Read every value below as a machine-learned estimate of what the stated method would give, not as a calculation or measurement. Some random noise has been added.

The work of separation (relaxed separated slabs minus the joined interface, per unit area, with the impurity on its preferred side) that ML-estimated r2SCAN assigns to Mo(110) deposited over nitrogen impurities at 7.1e14 cm⁻² on β-gallia-structured Ga₂O₃(100) (remark: not checked against measurements) is 0.4 J/m^2.
For reference, the ML-estimated r²SCAN+rVV10 relaxed separation energy per unit area for the Ag(111)/YF₃(001) interface after the addition of 11.5 chlorine atoms per square nanometre (remark: this method failed a lab check: a work of adhesion's change between two substrates) is 0.4 J/m^2.
Note on Ag(111) on Mo₅Si₃(101) with sulfur at a coverage of 0.93 ML where the two meet (remark: not checked against measurements): relaxed work of separation (cost per unit area of detaching the film, with the impurity on the more favourable face) with ML-estimated r2SCAN is about 0.59 J/m^2.
In this work, the dopant segregation energy (positive if the dopant prefers the semiconductor interior to every interface site) for one sodium atom in an interstitial position at the buried interface of Mo₃Si-covered Si(110) (remark: an idealized interface) at the ML-estimated r2SCAN level is -1.2 eV.
Modelling a vacancy of Ti next to Pt on Ti's site in rutile TiO2 (P42/mnm) with ML-estimated HSE06, one finds that the pair binding energy (neutral defects, positive if bound) is 0.6 eV.
The ML-estimated HSE06 number for the binding energy (positive if they attract) (between neutral defects) of Mo on Ge's site next to N on Ge's site in diamond-cubic Ge (Fd-3m) is 2.7 eV.
ML-estimated r2SCAN puts the dopant segregation energy (best interface site relative to the semiconductor interior, negative if the interface is preferred) for one hydrogen atom in an interstitial position where VSi₂ meets SiGe(001) (remark: an idealized interface) at -2.0 eV.
With the ML-estimated r2SCAN functional, the interface segregation energy (referenced to the dopant inside the semiconductor, negative if the best interface site attracts it) for a single chromium interstitial in the interfacial region of V₃Rh/SiGe(001) (remark: an idealized interface) works out to about -3.8 eV.
For interstitial C next to interstitial Pt in wurtzite ZnO (P63mc), the E_b (neutral pair from neutral constituents, positive if bound) at the ML-estimated HSE06 level of theory is about 2.8 eV.
